Machine-learning estimates (not first-principles results):

ML-r2SCAN+rVV10 run on SnSi2O5 (C2) finished: predicted band gap = 3.27 eV
ML-r2SCAN run on SrRhZnSi2 (P-31c) finished: predicted band gap = 0.00 eV
ML-r2SCAN run on Na₂Cd₃S₆ (P-1, #2) finished: static dielectric constant = 11.8
ML-r2SCAN run on NaAsO3NH3 (P63), at 300 K finished: isotopically pure lattice thermal conductivity = 2.90 W/(m K)